In place of calculations or measurements, all entries below give a machine-learned model's estimate of what the named method would yield. Some random noise has been added.

The E_b for neutral defects (positive = bound) obtained with ML-HSE06 for the Bi–Hf complex (Bi_O–Hf_i) in α-quartz germania (P3_121) is 1.0 eV.
Next is an extra B atom between lattice sites at the Si(111) face beneath a layer of ReSi (remark: an idealized interface), where ML-r2SCAN puts the bulk-to-interface transfer energy (dopant energy at the best interface site minus that in the semiconductor) at about -3.0 eV.
Result for the Co_i defect located at the Si(100)/ZrGe2 boundary (remark: an idealized interface), ML-r2SCAN level, best-site segregation energy: about -1.9 eV.
For the minimum segregation energy (interface minus semiconductor interior, at the most favourable site) for Zn substituting for Si at the Si(111) face beneath a layer of LaH2 (remark: an idealized interface), the ML-r2SCAN value is about -0.7 eV.
According to ML-r2SCAN, the dopant segregation energy (positive if the dopant prefers the semiconductor interior to every interface site) for the C-on-Si substitution at the interface that Si(100) forms with K (remark: an idealized interface) equals -0.2 eV.
